Machine-learning estimates for possibly hypothetical materials (not calculations)

Compound  Symmetry  Case  Theory  Result
AgW3O2N2 (001) surface  P21/m  -  ML-r2SCAN  adsorption energy of H by r2SCAN -0.46 eV
Sc11Mg9Pd4 (130) surface  Cmmm  -  ML-RPBE  adsorption energy of OH by RPBE -2.41 eV
cubic perovskite BaPaO3 (100) surface  -  -  an ML model of the study of adsorption in HSE06+D4 (starting from r2SCAN's structures)  adsorption energy of H by HSE06+D4 -0.63 eV
Ta2Pd3S8 (101) surface  Pbam  -  ML-r2SCAN  adsorption energy of NH2 by r2SCAN 0.35 eV
Y2Ru3Si5 (100) surface  P4/m  -  an ML model of the study of adsorption in HSE06 (starting from r2SCAN's structures)  adsorption energy of CO by HSE06 -1.92 eV
Cu9Ni  Pmmm  (150) surface  an ML model of the study of adsorption in HSE06 (starting from r2SCAN's structures)  adsorption energy of OH by HSE06 -0.01 eV
Ti5GeSb3 (0001) surface  P63/mcm  -  ML-r2SCAN  adsorption energy of H by r2SCAN -1.04 eV
CaRh4As12 (210) surface  Pmn21  -  ML-RPBE  adsorption energy of H by RPBE -0.15 eV
YScSe2 (100) surface  Fd-3m  -  ML-r2SCAN  adsorption energy of H by r2SCAN -0.11 eV
La3TiIn12 (101) surface  P4/mmm  -  ML-r2SCAN  adsorption energy of CO by r2SCAN -1.38 eV
Cu3AsSe4 (110) surface  P-43m  -  an ML model of the study of adsorption in HSE06 (starting from r2SCAN's structures)  adsorption energy of CO by HSE06 -0.54 eV
Mg8RuAu7Hf8 (111) surface  F-43m  -  ML-r2SCAN  adsorption energy of H by r2SCAN -0.98 eV
IrSi (103) surface  Pnma  -  an ML model of the study of adsorption in HSE06 (starting from r2SCAN's structures)  adsorption energy of CO by HSE06 -1.58 eV
TiPtZn2  P21/m  (010) surface  ML-RPBE  adsorption energy of N by RPBE -0.91 eV
CaLa2SnN  P4/mmm  (100) surface  an ML model of the study of adsorption in HSE06+D4 (starting from r2SCAN+rVV10's structures)  adsorption energy of CO by HSE06+D4 -2.38 eV
Zr6AlFe5Ge3 (10-10) surface  P-3m1  -  ML-r2SCAN  adsorption energy of F by r2SCAN -2.70 eV